These calculated values have been blurred a little, so none is exact

TiO2 (#136), vacancy-assisted diffusion of substitutional Sn on Ti sites, rutile, net charge -4 / approximate r2SCAN meta-GGA / energy barrier for migration along [0 0 1]: 2.49 eV
AlN (#186), interstitial B diffusion, wurtzite, singly negative, unpaired electrons: 2 / approximate r2SCAN meta-GGA (remark: If the spin changes on the way, to 0 unpaired electrons, the barrier in r2SCAN could be as low as 0.70 eV; In HSE06 the form with 0 unpaired electrons is 0.08 eV lower, and its own barrier is 0.64 eV) / migration barrier within the (0 0 1) plane: 2.11 eV
YF3 (#62), interstitial Ta diffusion, orthorhombic, doubly positive, unpaired electrons: 1 / approximate HSE06 hybrid DFT / energy barrier for migration along [0 1 0]: 1.63 eV
C (#227), interstitial F diffusion, diamond-cubic, singly positive / approximate r2SCAN meta-GGA (remark: The program warned of excitonic_instability at the lowest form or on the highest hop, so an electronic state may not be the lowest; At the highest saddle the closed shell isn't the lowest electronic state; If the spin changes on the way, to 2 unpaired electrons, the barrier in HSE06 could be as low as 4.49 eV) / 3D migration barrier: 4.82 eV
BN (#216), vacancy-assisted diffusion of substitutional Si on B sites, zinc-blende, doubly negative / approximate HSE06 hybrid DFT / 3D migration barrier: 3.55 eV
HfO2 (#14), interstitial Ru diffusion, monoclinic, singly positive, unpaired electrons: 1 / approximate r2SCAN meta-GGA / migration barrier within the (1 0 0) plane: 2.85 eV
Ir (#225), vacancy-assisted diffusion of substitutional Zn on Ir sites, fcc / approximate r2SCAN meta-GGA / 3D migration barrier: 2.37 eV
Y2O3 (#206), interstitial Au diffusion, bixbyite, singly negative / approximate r2SCAN meta-GGA / 3D migration barrier: 1.84 eV
In2O3 (#206), interstitial Na diffusion, bixbyite, singly positive / approximate r2SCAN meta-GGA / 3D migration barrier: 1.66 eV
MgO (#225), interstitial Ni diffusion, rock-salt, net charge 0 / approximate HSE06 hybrid DFT / 3D migration barrier: 0.68 eV
Ta (#229), interstitial N diffusion, bcc / approximate r2SCAN meta-GGA / 3D migration barrier: 1.31 eV
ZnO (P63mc), Na migration by the interstitial mechanism, wurtzite, charge +1 / approximate r2SCAN meta-GGA / migration barrier within the (0 0 1) plane: 1.21 eV